crystal, symmetry, system, theory, remark, result
interface between WSi₂ and ZnO(0001), -, -, ML-r2SCAN with HSE06 band edges, this method failed a lab check, ΦBn -0.57 eV
"crystalline ZrAlC₂ on top of amorphous ZrO₂, with 7 interfacial O atoms per nm²", -, -, ML-r2SCAN, a learned potential made the glass, unrelaxed work of separation 2.94 J/m2
Zn₂Tl₂O₅, #63, -, ML-r2SCAN, -, bulk modulus B0 133 GPa
Li3MnSbO6, C2, "Sb vacancy, in the growth that favours it most", ML-r2SCAN with HSE06 band edges, further charges may be stable, formation energy with the Fermi level at midgap 6.38 eV